| Compound | Space group | Case | Method | Remark | Result |
|---|---|---|---|---|---|
| Bi4N6O2 | P21/c, #14 | Pb on the Bi site (PbBi) | an ML model of the study of a defect (r2SCAN+rVV10, against HSE06's band edges) | further charges may be stable | defect formation enthalpy at mid-gap EF under the growth conditions most favourable to the defect 0.3 eV |
| copper(111) in contact with titanium disilicide (001) (C49 type) | - | - | ML-r2SCAN+rVV10 | this method failed a lab check | interfacial cleavage energy 3.1 J m-2 |